Neural-network predictions for known or invented materials (not first-principles results):

## CuAu(101)/tugarinovite-structured WO$_{2}$(111) interface
ML-r2SCAN+rVV10 results
remark: this method failed a lab check
work of interfacial separation per unit area: 1.44 J m-2

## CaTiI$_{6}$ [Pm]
ML-r²SCAN results
ε$_{∞}$ (r2SCAN): 5.42